Surrogate-model predictions

cubic Sc2O3 (Ia-3), C on Sc's site next to Cd on Sc's site / estimated HSE06 (remark: shallow levels aren't counted) / E(2+/+) - E_VBM 0.72 eV
theta-Al2O3, Na_i-V_Al associate / estimated HSE06 (remark: shallow levels aren't counted) / E(−/2−) - E_VBM 1.73 eV
wurtzite AlN, C_N-Ag_Al associate / ML-predicted HSE06 (remark: shallow levels aren't counted) / E(3+/2+) - E_VBM 0.75 eV
2H-MoS2, C_S-Al_Mo associate / estimated HSE06 (remark: shallow levels aren't counted) / E(2−/3−) - E_VBM 1.26 eV